Surrogate-model predictions

{"formula": "Ti5Si4(001) grown on NbIr3(110)", "xc": "surrogate r²SCAN+rVV10", "work of interfacial separation [J m-2]": 5.05}
{"formula": "W2C(101) grown on Ni5Ge3(100)", "xc": "surrogate r²SCAN+rVV10", "work of interfacial separation [J m-2]": 4.69}